| Formula | Functional | Remark | Result |
|---|---|---|---|
| β-Al0.75In0.5Ga0.75O3/β-Al0.75In0.25GaO3 on β-Al0.75Ga1.25O3(−201) | an ML model of a dielectric-dependent hybrid+SOC | this method failed a lab check | valence-band offset (β-Al0.75In0.5Ga0.75O3 minus β-Al0.75In0.25GaO3) 0.27 eV |
| YAl0.5Sc0.5O3/KNb0.5Sb0.5O3 interface on NdScO3(001) | an ML model of a dielectric-dependent hybrid+SOC | this method failed a lab check | valence-band offset (YAl0.5Sc0.5O3 minus KNb0.5Sb0.5O3) 0.13 eV |
| β-Al0.5In0.25Ga1.25O3/β-AlIn0.25Ga0.75O3 on β-AlGaO3(−201) | an ML model of a dielectric-dependent hybrid+SOC | this method failed a lab check | valence-band offset (β-Al0.5In0.25Ga1.25O3 minus β-AlIn0.25Ga0.75O3) 0.21 eV |
| Sr0.5Pb0.5ZrO3/KTaO3 interface on BiInO3(001) | an ML model of a dielectric-dependent hybrid+SOC | this method failed a lab check | valence-band offset (Sr0.5Pb0.5ZrO3 minus KTaO3) 0.77 eV |
| SrSnO3/Ba0.5Ca0.5Sn0.25Ge0.75O3 interface on AgTa0.25Nb0.75O3(001) | an ML model of a dielectric-dependent hybrid+SOC | this method failed a lab check | valence-band offset (SrSnO3 minus Ba0.5Ca0.5Sn0.25Ge0.75O3) -0.54 eV |
| KNbO3/La0.5Y0.5ScO3 interface on KTaO3(001) | an ML model of a dielectric-dependent hybrid+SOC | this method failed a lab check | valence-band offset (KNbO3 minus La0.5Y0.5ScO3) 0.12 eV |
| Ca0.5Pb0.5Zr0.5Hf0.5O3/SrSnO3 interface on Ba0.5Pb0.5SnO3(001) | an ML model of a dielectric-dependent hybrid+SOC | this method failed a lab check | valence-band offset (Ca0.5Pb0.5Zr0.5Hf0.5O3 minus SrSnO3) 1.51 eV |
| AgTa0.25Sb0.75O3/CaSnO3 interface on KTa0.5Sb0.5O3(001) | an ML model of a dielectric-dependent hybrid+SOC | this method failed a lab check | valence-band offset (AgTa0.25Sb0.75O3 minus CaSnO3) 1.24 eV |
| LaAlO3/SrZrO3 interface on SrTiO3(001) | an ML model of a dielectric-dependent hybrid+SOC | this method failed a lab check | valence-band offset (LaAlO3 minus SrZrO3) 0.47 eV |
| PbZr0.25Hf0.75O3/SrGeO3 interface on KTa0.5Nb0.5O3(001) | an ML model of a dielectric-dependent hybrid+SOC | this method failed a lab check | valence-band offset (PbZr0.25Hf0.75O3 minus SrGeO3) 0.62 eV |
| BiAlO3/PbTi0.5Ge0.5O3 interface on PrScO3(001) | an ML model of a dielectric-dependent hybrid+SOC | this method failed a lab check | valence-band offset (BiAlO3 minus PbTi0.5Ge0.5O3) -0.34 eV |
| PbTiO3/Ba0.5Sr0.5TiO3 interface on GdScO3(001) | an ML model of a dielectric-dependent hybrid+SOC | this method failed a lab check | valence-band offset (PbTiO3 minus Ba0.5Sr0.5TiO3) 0.83 eV |
| β-Ga2O3/β-Al0.75In0.5Ga0.75O3 interface on β-In0.25Ga1.75O3(−201) | an ML model of a dielectric-dependent hybrid+SOC | this method failed a lab check | valence-band offset (β-Ga2O3 minus β-Al0.75In0.5Ga0.75O3) -0.20 eV |
| AgSbO3/PbTiO3 interface on AgSbO3(001) | an ML model of a dielectric-dependent hybrid+SOC | this method failed a lab check | valence-band offset (AgSbO3 minus PbTiO3) -0.54 eV |
| NaTa0.25Sb0.75O3/SrTiO3 on KNbO3(001) | an ML model of a dielectric-dependent hybrid+SOC | this method failed a lab check | valence-band offset (NaTa0.25Sb0.75O3 minus SrTiO3) -0.80 eV |
| PbHf0.5Ge0.5O3/NaTaO3 interface on PrScO3(001) | an ML model of a dielectric-dependent hybrid+SOC | this method failed a lab check | valence-band offset (PbHf0.5Ge0.5O3 minus NaTaO3) 0.79 eV |